Properties predicted by machine learning for real and hypothetical materials (not calculations)

- Sc3GaO4 [#123]: ML-r²SCAN estimated band gap 0.00 eV